Estimates, from a fitted model

# ML-estimated fundamental gap [electron-volts]; ML-estimated Debye temperature [K]; ML-estimated bulk modulus B [GPa]
BaO3Pd | 1.7 287 87
Mn0.8Zn0.2SiN2 | 3.7 680 188
Gd5Fe2O12 | 2.0 389 147
Hf0.17Ti0.83Se2 | 0.09 226 39.8
BaMo0.75Cr0.25O4 | 3.4 286 58
CeZn2.4Cd0.6P3 | 0.61 310 71
CuAl0.18Ga0.82Te2 | 1.4 227 52
GaSb0.41As0.59 | 0.79 304 67